A fitted model's guesses (not first-principles results).

MnSnO3 (space group Pnma, No. 62) / ML-r2SCAN+U / energy separation to the next valence band of the same spin: 0.006 eV
V6FeGe3F25 (space group P2_1/c, No. 14) / ML-r2SCAN+U / energy separation to the next valence band of the same spin: 0.006 eV
Rb2NaCeBr6 (space group Fm-3m) / ML-r2SCAN+U / energy separation to the next valence band of the same spin: 1.608 eV
ZnMnMo2O6 (space group R3, No. 146) / ML-r2SCAN+U / energy separation to the next valence band of the same spin: 0.014 eV
MoBr2F (space group C2/c, No. 15) / ML-r2SCAN+U / energy separation to the next valence band of the same spin: 0.049 eV
K13Y2Pu6PaSe21 (space group R-3m, No. 166) / ML-r2SCAN+rVV10 / energy separation to the next valence band of the same spin: 0.007 eV
K2Co(AsO4)(CO3) (space group P2_1/m, No. 11) / ML-r2SCAN+U / energy separation to the next valence band of the same spin: 0.004 eV
NaCrP2O7 (space group P2_1/c, No. 14) / ML-r2SCAN+U / energy separation to the next valence band of the same spin: 0.001 eV
K6NpVS8 (space group C2/m, No. 12) / ML-r²SCAN / energy separation to the next valence band of the same spin: 0.053 eV
RbCrSnBr6 (space group Cm, No. 8) / ML-r2SCAN+U+rVV10 / energy separation to the next valence band of the same spin: 0.216 eV
Os(SCN)2 (space group C2/m, No. 12) / ML-r2SCAN+rVV10 / energy separation to the next valence band of the same spin: 0.100 eV
Cu5O4(SnO4)2 (space group P-1, No. 2) / ML-r²SCAN / energy separation to the next valence band of the same spin: 0.077 eV
MnFeSi4C8 (space group P2_1, No. 4) / ML-r2SCAN+U / energy separation to the next valence band of the same spin: 0.016 eV
C16H12N2FeO5 (space group P-1, No. 2) / ML-r2SCAN+rVV10 / energy separation to the next valence band of the same spin: 0.250 eV
CsNb3VCl11 (space group Pnma, No. 62) / ML-r2SCAN+U / energy separation to the next valence band of the same spin: 0.000 eV
RbSnNiCl6 (space group P1, No. 1) / ML-r2SCAN+U+rVV10 / energy separation to the next valence band of the same spin: 0.551 eV
VMoO5F (space group P31m) / ML-r2SCAN+U / energy separation to the next valence band of the same spin: 0.047 eV
Ca2PrCu2GaO7 (space group Ima2) / ML-r²SCAN / energy separation to the next valence band of the same spin: 0.000 eV
LiMg30VO32 (space group Pmmm, No. 47) / ML-r2SCAN+U / energy separation to the next valence band of the same spin: 0.035 eV
K2AuVO6 (space group I4/mmm) / ML-r²SCAN / energy separation to the next valence band of the same spin: 0.011 eV
CrSO4 (space group Cmcm, No. 63) / ML-r2SCAN+U / energy separation to the next valence band of the same spin: 0.078 eV
Pt12H24Ca2CoI6O24 (space group P-1, No. 2) / ML-r2SCAN+U+rVV10 / energy separation to the next valence band of the same spin: 0.092 eV
Sr2In4CuPtO10 (space group Cmmm, No. 65) / ML-r²SCAN / energy separation to the next valence band of the same spin: 0.103 eV
AgCuFeCrO4 (space group P2/c, No. 13) / ML-r2SCAN+U / energy separation to the next valence band of the same spin: 0.013 eV